Machine-learning estimates, not calculations

compound & symmetry & case & functional & binding energy (positive if they attract) (Li_i(+1) + Li_i(+1) → Li_i–Li_i(+2)) [eV] \\
\hline
wurtzite GaN & P63mc & complex of interstitial Li and a Li interstitial & ML-predicted HSE06 & -0.29 \\